Cs5F9H2HgIr (space group P-1)
functional: ML-r2SCAN+rVV10
modulus of rigidity: 9 GPa

BaGeF6 (space group R-3m), Na on Ba's site
functional: ML-r2SCAN with HSE06 band edges
remark: further charges may be stable
acceptor ionization energy (-1/0): 2.1 eV

Al51Pb (space group R3)
functional: ML-r2SCANh
predicted bandgap energy: 0.0 eV

C3HfNb2(107) slab (space group Immm)
functional: ML-r2SCAN meta-GGA
specific surface energy: 1.8 J/m²

largely disordered BaTi in contact with a-Al2O3, with 2 interfacial O atoms per nm²
functional: ML-r2SCAN meta-GGA
remark: a learned potential made the glass
work of adhesion Wad for rigid separation: 3.0 J/m²

manganese (Mn) (space group P4_132), Sc at infinite dilution
functional: ML-r2SCAN meta-GGA
solution energy relative to the elemental solute: 0.1 eV

AlCr4SiS8 (space group Pmc21), neutral Al vacancy, Al-rich
functional: ML-r2SCAN meta-GGA
energy of formation: 1.8 eV

CdPAs (space group C2/c), (20-1) surface
functional: ML-r2SCAN+rVV10
specific surface energy: 0.7 J/m²

Ba5H2Zn6 (space group P-3c1)
functional: ML-r2SCAN meta-GGA
formation energy per atom: -0.2 eV/atom

junction between InGaP (In fraction 0.5) and Al0.25Ga0.75As0.3125Sb0.6875 (substrate: AlAs(001))
functional: ML-HSE06 + SOC
remark: this method failed a lab check
conduction-band edge of Al0.25Ga0.75As0.3125Sb0.6875 above that of In0.5Ga0.5P: 0.1 eV

Ti3Mn2Au (space group P4/mmm), (001) surface
functional: ML-r2SCAN meta-GGA
specific surface energy: 1.5 J/m²

Fe2Ga2In2IrMn (space group P-4m2)
functional: ML-r2SCAN meta-GGA
K0: 121 GPa